Output of a DFT surrogate for materials that may not exist (not simulated directly).

triclinic C15H17BrN3Te [P-1, #2] by ML-r2SCAN+rVV10 => m_e* 5.7 m_0
orthorhombic Mn14Cd7Re2SiO34 [Fddd, #70] by ML-r2SCAN+U => m_e* 1.53 m_0
tetragonal Rb2NaIrCl6 [I4/m, #87] by ML-r2SCAN+rVV10 => m_e* 0.92 m_0
tetragonal CsGa7O2N6 [I-4m2, #119], carriers: electrons by ML-HSE06 with spin-orbit coupling where it matters, over all directions => m_e* 0.252 m_0
monoclinic Li4RaBi2 [C2, #5] by ML-r2SCAN+rVV10 => m_e* 0.30 m_0
Cd3CrO6 [Cmc21] by ML-r²SCAN => m_e* 3.8 m_0
monoclinic K5Li2NdF10 [C2/c, #15] by ML-r²SCAN => m_e* 0.63 m_0
monoclinic Pt(SO4)2 [C2/m, #12] by ML-r2SCAN+rVV10 => m_e* 2.74 m_0
tetragonal LiGdSe2O8 [I-4m2, #119] by ML-r²SCAN => m_e* 0.64 m_0
orthorhombic CsSmCuO3 [Cmcm, #63] by ML-r2SCAN+rVV10 => m_e* 6.8 m_0
rhombohedral Sr4N2BrI [R-3m, #166] by ML-r²SCAN => m_e* 0.54 m_0
monoclinic Rb2Y2UTe6 [C2/m, #12] by ML-r2SCAN+rVV10 => m_e* 8.3 m_0
tetragonal ZnBeS2 [I-42d, #122] by ML-r²SCAN => m_e* 0.42 m_0
tetragonal Cd3Mn2Te5 [I-4m2, #119] by ML-r2SCAN+rVV10 => m_e* 0.220 m_0
NaCd2AlS4 [P-1] by ML-r²SCAN => m_e* 0.272 m_0
monoclinic Pb4SCl6 [Cm, #8] by ML-r2SCAN+rVV10 => m_e* 0.67 m_0
NaLi2CeBi2 [P-3m1] by ML-r2SCAN+rVV10 => m_e* 1.13 m_0
CuCd5Cl12 [C2/m] by ML-r2SCAN+U+rVV10 => m_e* 27.4 m_0
monoclinic Sn5Te5S12O8 [C2/m, #12] by ML-r2SCAN+rVV10 => m_e* 0.60 m_0
triclinic C15H19N [P-1, #2] by ML-r2SCAN+rVV10 => m_e* 5.4 m_0
NH4GeBS4 [Pna21] by ML-r2SCAN, without spin-orbit coupling, over all directions => m_e* 0.97 m_0
Cs3Ra2Sr2Ca3N2F11 [P-1] by ML-r²SCAN => m_e* 0.52 m_0
monoclinic AcMgSnH [C2/c, #15] by ML-r²SCAN => m_e* 0.35 m_0
orthorhombic TlPO3 [Pbcm, #57] by ML-r²SCAN => m_e* 0.69 m_0
orthorhombic BiGa3O6 [Pna21, #33] by ML-r²SCAN => m_e* 1.14 m_0
orthorhombic SrAlIn2SbTe2F6 [P222, #16] by ML-r2SCAN+rVV10 => m_e* 0.50 m_0
Ba2Hg(BO3)2 [Pnnm] by ML-r²SCAN => m_e* 0.71 m_0
orthorhombic Ca3Cu8O11 [Pmmn, #59] by ML-r2SCAN+U => m_e* 2.8 m_0
rhombohedral Tl2Sr(SeO4)2 [R-3m, #166] by ML-r²SCAN => m_e* 0.79 m_0
orthorhombic Y2Mg2O5 [P212121, #19] by ML-HSE06 with spin-orbit coupling where it matters, over all directions => m_e* 0.55 m_0
trigonal Y2Bi4O9 [P-3c1, #165] by ML-r²SCAN => m_e* 0.85 m_0
cubic Rb3Ti3Cu9Bi4Te5Se12 [P-43m, #215] by ML-r2SCAN+rVV10 => m_e* 0.98 m_0